Machine-learning estimates, not calculations

A defect pair of an In-for-Ga substitution and a W-for-Ga substitution in GaN was studied in ML-HSE06 (remark: shallow levels aren't counted), where its charge-state transition level (+1/0) referenced to the VBM equals 2.93 eV.

Within estimated HSE06, a defect pair of a B-for-Hf substitution and a W-for-Hf substitution in monoclinic HfO2 [P21/c] (remark: shallow levels aren't counted) is found to have a charge-state transition level (−1/−2) referenced to the VBM of 4.97 eV.